These calculated values have been blurred a little, so none is exact

[approximate HSE06] monoclinic HfO2 (P21/c), Cu at an interstitial site directly beside one Sn atom in place of a host Hf atom: +1/-1 charge-state transition energy above the VBM = 4.65 eV
[approximate HSE06] zircon (ZrSiO4), complex of P replacing a Si atom and P in place of one Si atom: position of the 0/-2 level above the VBM = 5.61 eV
[approximate HSE06] zinc-blende GaAs, Mg-on-Ga substitution and a single S atom replacing As side by side: Fermi-level-dependent binding energy at mid-gap = 0.6 eV
[approximate HSE06] zinc-blende ZnTe, N on Te's site next to interstitial H (remark: the host may rearrange around N_Te–H_i(-2)): defect-pair binding energy for N_Te(-1) + H_i(-1) → N_Te–H_i(-2) = 0.35 eV
[approximate r2SCAN] ZnSe, +3 state of diffusing In interstitials, zinc-blende: migration barrier (in all three dimensions) = 1.64 eV
[approximate HSE06] rutile GeO2, Si_Ge substitution beside gallium substituting for germanium: charge-conserving binding energy for Ga_Ge(0) + Si_Ge(0) + h⁺ → Ga_Ge–Si_Ge(+1) = -0.04 eV
[approximate r2SCAN] Si, Cr interstitial in the +1 charge state, diamond-cubic, unpaired electrons: 5: energy barrier for diffusion (excluding formation) (in all three dimensions) = 0.76 eV
[approximate HSE06] zinc-blende GaP, complex of a Si_Ga substitution and a Zn atom occupying a Ga site: energy lowering upon pairing, Si_Ga(+1) + Zn_Ga(-1) → Si_Ga–Zn_Ga(0) = 0.77 eV